A fitted model's guesses.

TaSr4Sb4As3O24 [P4mm]
functional: ML-r2SCAN meta-GGA
vibrational Helmholtz free energy at 298 K: 43 meV/atom

Mo3CoK4O12 [P-1]
functional: ML-r²SCAN+U
11 component of the elastic stiffness tensor in Voigt notation: 58 GPa

InI2 [P-1]
functional: ML-r²SCAN+rVV10
longitudinal sound velocity vL: 2.1 km/s

In3SbO7 [Cmcm]
functional: ML-HSE06 hybrid DFT
predicted smallest direct gap including spin–orbit coupling (SOC): 2.4 eV